Surrogate-model predictions

{"formula": "hexagonal BaAgSb(0001)/orthorhombic Ag2BaSnS4(100) interface", "xc": "ML-estimated r2SCAN+rVV10", "work of separation [J/m2]": 0.6}
{"formula": "CsCl-type PrHg(100)/NaCl-type ErAs(100) interface", "xc": "ML-estimated r2SCAN+rVV10", "work of separation [J/m2]": 1.7}